ML estimates (not simulated directly).

| compound | symmetry | case | theory | remark | result |
|---|---|---|---|---|---|
| Zn2Ga12Pd5Rh5 | P-6m2 | - | ML-r2SCAN meta-GGA | - | lowest plasmon 15.8 eV |
| NbCoW6Se2 | Pmma | - | ML-r2SCAN meta-GGA | - | resistivity times mean free path along best axis 14.0 ×10⁻¹⁶ Ω m² |
| ErPt2N2Fe | I4/mmm | - | ML-r2SCAN meta-GGA | - | width of hyperbolic range 0.000 eV |
| LiFe2Zn4 | I4/mmm | - | ML-r2SCAN meta-GGA | - | density 6.60 g/cm³ |
| Ra3In2WO9 | Immm | - | ML-r2SCAN meta-GGA | - | Young's modulus 190 GPa |
| Mn4Ni5Cu | P4/mmm | - | ML-r2SCAN meta-GGA | - | states at the Fermi level 0.389 per eV per atom |
| MnPa6Br15 | Fmm2 | - | ML-r2SCAN+U+rVV10 | - | formation energy with spin-orbit coupling -1.45 eV/atom |
| LaZrBi | P-62m | - | ML-r2SCAN meta-GGA | - | resistivity times mean free path along best axis 23.8 ×10⁻¹⁶ Ω m² |
| Sm6Co2In | Immm | neutral cobalt vacancy | ML-r2SCAN meta-GGA | 4f moments left out | change of the net moment by a vacancy 0.477 μB |
| GdFeO(CO3) | Pbcm | - | ML-r2SCAN+U | - | largest atomic moment 7.0 μB |
| BaCa(SeO4)2 | R-3 | - | ML-r2SCAN with spin–orbit coupling | - | valence spin splitting 0.00 meV |
| K3IrO4 | Cmmm | - | ML-r2SCAN meta-GGA | - | electron mass (along c) 7.8 m_e |